Surrogate-model predictions

tungsten carbide (10-11)/fcc cobalt(111)
functional: surrogate r²SCAN+rVV10
work of separation per unit area: 4.6 J m-2

molybdenum digermanide (101)/V3Ge(100)
functional: surrogate r²SCAN+rVV10
work of separation per unit area: 3.7 J m-2

Pm-3m NbO(100) on P-3m1 CaMg2N2(0001)
functional: surrogate r²SCAN+rVV10
remark: this method failed a lab check: work of separation
work of separation per unit area: 1.7 J m-2

potassium(110)/Zr2Ni(110)
functional: surrogate r²SCAN+rVV10
work of separation per unit area: 0.9 J m-2

thallium indium disulfide (10-12)/potassium magnesium hydride (110)
functional: surrogate r²SCAN+rVV10
work of separation per unit area: 0.8 J m-2

YIr2(110)/yttrium dihydride (110)
functional: surrogate r²SCAN+rVV10
work of separation per unit area: 3.1 J m-2

ditungsten carbide (010)/molybdenum disilicide (001)
functional: surrogate r²SCAN+rVV10
work of separation per unit area: 4.3 J m-2

sodium(110)/BaCu2Se2(001)
functional: surrogate r²SCAN+rVV10
remark: this method failed a lab check: work of separation
work of separation per unit area: 1.2 J m-2